These calculated values have been blurred a little, so none is exact.

According to approximate HSE06, the highest saddle-point energy for solute jumps for diffusion of aluminum-site germanium via aluminum vacancies in AlN (aluminum nitride) (q = -2) equals about 2.7 eV.
Approximate r²SCAN | Sn migration by the interstitial mechanism in Al2O3 (C2/m, θ-phase, charge +4) (remark: r2SCAN's barrier changed by +0.51 eV from the smaller supercell to the larger, so it may not be converged in the cell's size; In r2SCAN a form with the displaced host atom further from the guest, or the host further rearranged, lies up to 0.4 eV below the lowest compact form; The r2SCAN search in 100 sites also met a path whose top is at only about 1.6 eV) | upper bound on the 3D migration barrier | 2.39 eV
If you need the CBO (SrCuAs relative to Ag₃PS₄) for hexagonal SrCuAs (0001)/orthorhombic Ag₃PS₄ (010), approximate r2SCAN+rVV10 with HSE06 band edges gives 0.13 eV.
With approximate r²SCAN, the unrelaxed Wad for crystalline VAlN2 on amorphous ZrO2 with 7 O/nm² between them (remark: a learned potential made the glass) is 5.1 J m⁻².
System: diffusion of ruthenium-site palladium via ruthenium vacancies in Ru (ruthenium metal); functional: approximate r²SCAN; diffusion activation energy Q: about 4.91 eV.
[approximate r2SCAN (VASP, relaxed)] The dopant segregation energy referenced to the bulk for the arsenic dopant replacing silicon at site 1 of atomic plane 4 (coordinated by 4 Si) at the interface between silicon and amorphous Ti₀.₃₃Si₀.₆₇, sample 4 is -0.4 eV.
Result for a film of Hf₃Ni on a-Al₂O₃ (remark: a learned potential made the glass), approximate r²SCAN level, unrelaxed Wad: about 3.07 J m⁻².
Question: For In in place of Ge or Si at the interface of Si0.5Ge0.5 on Si(110) (1.19×10¹⁴ per cm²) (remark: the alloy is an ordered stand-in), what is the dopant energy on the Ge lattice site in the second Si₀.₅Ge₀.₅ atomic layer from the interface, relative to the primary interface site in approximate HSE06? Answer: 0.04 eV.
Here the unrelaxed Wad for crystalline NiPd on amorphous HfSiO4 with 7 O/nm² between them (remark: a learned potential made the glass) is given by approximate r²SCAN as 0.9 J m⁻².
Applied to the interface of In₀.₂₅Al₀.₀₆₂₅Ga₀.₆₈₇₅As with In₀.₄₃₇₅Ga₀.₅₆₂₅P on a (110) GaAs substrate, approximate HSE06 + SOC gives the CBO (In₀.₄₃₇₅Ga₀.₅₆₂₅P relative to In₀.₂₅Al₀.₀₆₂₅Ga₀.₆₈₇₅As) as about 0.31 eV.
In approximate HSE06, the migration barrier for 3D diffusion associated with antimony diffusing interstitially in BAs (boron arsenide) (No. 216, zinc-blende, q = +1) is 2.69 eV.
The approximate r²SCAN number for the interface segregation energy with respect to a bulk-like site in GaAs of Sc in place of Al or Ga at the interface of Al0.5Ga0.5As on GaAs(001) (0.78×10¹⁴ per cm²) is about -0.1 eV.
According to approximate HSE06, the site-energy difference ΔE (In₀.₅Ga₀.₅P interior − GaAs interior) for Mg in place of Ga or In at the interface of In0.5Ga0.5P on GaAs(001) (1.56×10¹⁴ per cm²) equals -0.05 eV.
Our approximate HSE06 estimate of the association energy for neutral defects (positive = bound) for the V_In–N_O center in cubic indium sesquioxide is 4.10 eV.
